Learned estimates of DFT results for real and hypothetical materials:

a WC-type MoP(10-10) contact to perovskite YScO3(110) was studied in ML-r2SCAN+rVV10 with HSE06 band edges (remark: this method failed a lab check), where its Ec − EF at the interface equals 2.88 eV.